Surrogate-model predictions for possibly hypothetical materials (not first-principles results)

We ran ML-DFT (PBEsol) on Ir2CoAl (I41md) and found that its electron-phonon resistivity at 300 K is 22 μΩ cm.
We ran ML-DFT (PBEsol) on Sm3YNb3AlN8 (Pnma) and found that its electron-phonon resistivity at 300 K is 61 μΩ cm.
When Ti17Mn4AlRu2F4 (P321) is calculated with ML-PBEsol + spin-orbit coupling, the electron-phonon resistivity at 300 K is 138 μΩ cm.
We ran ML-r2SCAN meta-GGA on U8InGa3Co3Ir9 (P63/mmc) and found that its electron-phonon resistivity at 300 K is 158 μΩ cm.